- Mg2InCr3S8 in R-3m: ML-r²SCAN effective hole mass 3.07 mₑ
- W2Cu3Sn2 in R3m: ML-r²SCAN bulk elastic modulus 155 GPa
- 6H-SiC(000-1) contacted by ErAu: ML-r²SCAN interfacial energy 1.53 J/m^2
- Rh₈Ni in No. 139: ML-r²SCAN ΔEf 0.04 eV per atom
- NaRhO₂(0001) on top of Cu₂ZnSnS₄(001): ML-r2SCAN+rVV10 with HSE06 band edges band offset VBM(NaRhO₂) − VBM(Cu₂ZnSnS₄) -0.55 eV
- AlₓGa₁₋ₓAs (x = 0.375)/In₀.₃₁₂₅Al₀.₅Ga₀.₁₈₇₅P heterostructure on In₀.₃₁₂₅Ga₀.₆₈₇₅P(001): ML-HSE06 with spin–orbit coupling (remark: this method failed a lab check) band offset VBM(Al₀.₃₇₅Ga₀.₆₂₅As) − VBM(In₀.₃₁₂₅Al₀.₅Ga₀.₁₈₇₅P) 0.63 eV
- O-terminated diamond(111) contacted by TiCu: ML-r2SCAN with HSE06 band edges (remark: this method failed a lab check) electron barrier height 3.18 eV
- stack of two IrTeI monolayers: ML-r2SCAN+rVV10 (remark: this method failed a lab check) work of separation 0.309 J/m^2
- InGaP₂(001) contacted by BaSi₆: ML-r²SCAN interfacial energy -0.71 J/m^2
- HfNbUC in No. 186: ML-r²SCAN bulk elastic modulus 140 GPa
- diamond(100) contacted by IrTe₂: ML-r2SCAN with HSE06 band edges (remark: this method failed a lab check) electron barrier height 4.19 eV
- Pd7AgP2 in R-3m: ML-GGA-PBEsol bulk resistivity at room temperature 15.7 μΩ-cm